A fitted model's guesses for possibly hypothetical materials (not first-principles results).

Hf6B (space group R-3)
functional: ML-DFT (r2SCAN)
shear modulus μ: 64 GPa

amorphous Si75La14P11 oxide
functional: ML-r2SCAN+rVV10
remark: a learned potential made the glass
tensile modulus: 61 GPa